ML-DFT-r2SCAN gives rhombohedral Tb2RhAl3 (R-3m) an interband ε2 (1.5 eV) of 25.

ML-DFT-r2SCAN predicts that tetragonal LaPt2O4 (I41/a) has an interband ε2 (1.5 eV) of 1.4.

ML-DFT-r2SCAN predicts that tetragonal ZrAu5Bi (I-4m2) has an interband ε2 (1.5 eV) of 32.

ML-DFT-r2SCAN gives Hf6RuSb2 (P-62m) an interband ε2 (1.5 eV) of 27.

ML-DFT-r2SCAN predicts that tetragonal La6AgIn (I4/mmm) has an interband ε2 (1.5 eV) of 33.

ML-DFT-r2SCAN gives Sr6Ni2Al (Immm) an interband ε2 (1.5 eV) of 17.

ML-DFT-r2SCAN predicts that tetragonal Au5Pd4P4 (I4/m) has an interband ε2 (1.5 eV) of 25.

ML-DFT-r2SCAN predicts that orthorhombic ScY2Rh4Ge4 (Immm) has an interband ε2 (1.5 eV) of 22.

ML-DFT-r2SCAN predicts that cubic Cu4AgSb (F-43m) has an interband ε2 (1.5 eV) of 39.

ML-DFT-r2SCAN gives Co2Ge (Pnma) an interband ε2 (1.5 eV) of 29.

ML-DFT-r2SCAN predicts that hexagonal La2Pt2AsP (P-6m2) has an interband ε2 (1.5 eV) of 16.

ML-DFT-r2SCAN predicts that trigonal ZrTa8Be2Se17 (P-31m) has an interband ε2 (1.5 eV) of 7.

ML-DFT-r2SCAN predicts that tetragonal Ta5PdZn4 (P4/mmm) has an interband ε2 (1.5 eV) of 26.

ML-DFT-r2SCAN gives orthorhombic Sr2NiIrMg4 (Amm2) an interband ε2 (1.5 eV) of 17.

ML-DFT-r2SCAN predicts that TiV5Pd2 (P-4m2) has an interband ε2 (1.5 eV) of 49.

ML-DFT-r2SCAN gives tetragonal Ti2Pd9Ge (P4/mmm) an interband ε2 (1.5 eV) of 49.

ML-DFT-r2SCAN gives triclinic VRh3Cu2 (P1) an interband ε2 (1.5 eV) of 53.

ML-DFT-r2SCAN gives monoclinic NiCu2Te2F2 (C2/c) an interband ε2 (1.5 eV) of 12.

ML-DFT-r2SCAN predicts that monoclinic Ca6Ga3Ag6Os2 (C2/m) has an interband ε2 (1.5 eV) of 21.

ML-DFT-r2SCAN gives monoclinic RuAl3 (C2/m) an interband ε2 (1.5 eV) of 14.

ML-DFT-r2SCAN predicts that TbRhGe2 (Immm) has an interband ε2 (1.5 eV) of 18.

ML-DFT-r2SCAN predicts that monoclinic Al28Fe14CoGe22 (P2/m) has an interband ε2 (1.5 eV) of 22.

ML-DFT-r2SCAN gives tetragonal Co4CuNi4Pt12 (P4/mmm) an interband ε2 (1.5 eV) of 34.

ML-DFT-r2SCAN predicts that Pt2Ti3Ru (R-3m) has an interband ε2 (1.5 eV) of 26.